| Compound | Symmetry | Method | Result |
|---|---|---|---|
| Cu2HgSiO4 | Pmn21 | ML-DFT (r2SCAN) | estimated min. direct gap 0.3 eV |
| orthorhombic CeIrIn2 | No. 63 | ML-DFT (r2SCAN) | L* 77 |